Surrogate-model predictions

| Crystal | Symmetry | Case | Functional | Remark | Result |
|---|---|---|---|---|---|
| HfO2 | Pca21, #29 | interstitial Br (Br(i)) diffusion, polar orthorhombic, 3+ charge state | surrogate HSE06 | - | migration barrier 1.62 eV |
| Si2N2O | Cmc21, #36 | Mo–S defect pair (Mo(Si)–S(N)) | ML-predicted HSE06 | - | binding energy (positive if they attract) (between neutral defects) 2.29 eV |
| bixbyite In2O3 | Ia-3, #206 | Be–Ga defect pair (Be(In)–Ga(In)) | estimated HSE06 | - | binding energy (positive if they attract) (between neutral defects) 0.12 eV |
| cubic scandium oxide | - | pair made of a sodium atom occupying a scandium lattice site and a zinc atom occupying a scandium lattice site | ML-predicted HSE06 | - | binding energy (positive if they attract) (Na_Sc(-2) + Zn_Sc(-1) → Na_Sc–Zn_Sc(-3)) -0.33 eV |
| α-GaN | - | Hf–La defect pair (Hf(Ga)–La(Ga)) | ML-predicted HSE06 | - | binding energy (positive if they attract) (Hf_Ga(+1) + La_Ga(0) → Hf_Ga–La_Ga(+1)) 0.12 eV |
| fluorite CaF2 | - | C–Si defect pair (C(F)–Si(F)) | estimated HSE06 | shallow levels aren't counted | transition level above valence band (+2/+1) 4.94 eV |
| 4H-SiC | P63mc | Nb on C's site next to vanadium (V, which isn't a vacancy) on Si's site | estimated HSE06 | - | binding energy (positive if they attract) (Nb_C(+1) + vanadium_Si(-1) → Nb_C–vanadium_Si(0)) 1.4 eV |
| theta-Al2O3 | - | Cu–In defect pair (Cu(Al)–In(Al)) | ML-estimated HSE06 | - | binding energy (positive if they attract) (Fermi level at the valence band's top) 0.05 eV |